SrMgNi(AsO4)2 (space group P-1) | ML-r2SCAN+U | bulk modulus 85 GPa
ScGaO3 (space group Pnma, #62), migration of the scandium vacancy, ion charge: 2, path: the easiest | ML-r2SCAN on a learned potential's paths | migration barrier 2.80 eV
Na5CBr4 (space group P-1), (010) surface | ML-r2SCAN | surface energy 0.20 J/m2
C impurity in Rh at T = 500 K | ML-r2SCAN | free energy of segregation to grain boundaries -0.77 eV
RhPdPtSn (space group Pmmm, #47) | ML-r2SCAN | plasma frequency 4.13 eV
V3Hf/a-ZrO2 interface | ML-r2SCAN (remark: a learned potential made the glass) | unrelaxed work of separation 4.22 J/m²
Ti13Co2RhSe14 (space group P-42m, #111), (100) surface plane | ML-r2SCAN | surface energy 0.70 J/m2
amorphous Si83Sc17 oxide | ML-r2SCAN (remark: a learned potential made the glass) | formation energy -3.02 eV/atom
Sr3Mn2RhO9 (space group P-3m1, #164) | ML-r2SCAN+U | plasma frequency 2.04 eV
Y4FeAs2Ru (space group Pmc21) | ML-r2SCAN | predicted band gap 0.00 eV
Cr3Ga on SiGe(001) | ML-r2SCAN with HSE06 band edges (remark: this method failed a lab check) | electron barrier 0.65 eV
YCu5 on cadmium selenide (000-1) | ML-r2SCAN with HSE06 band edges (remark: this method failed a lab check) | electron barrier -0.11 eV
scandium trialuminide (111) on top of lithium niobate-type lithium tantalate (10−10) | ML-r2SCAN+rVV10 (remark: this method failed a lab check) | work of separation 1.21 J/m²
amorphous boron hafnium oxynitride (Hf/(B+Hf) = 0.12, N/(N+O) = 0.3) | ML-r2SCAN+rVV10 (remark: a learned potential made the glass) | formation energy -2.13 eV/atom
zinc(0001) on top of gallium oxide (01−12) (corundum type) | ML-r2SCAN+rVV10 with HSE06 band edges | electron barrier 0.91 eV
MgPt2Ga (space group P63/mmc), (0001) surface | ML-r2SCAN | work function 3.72 eV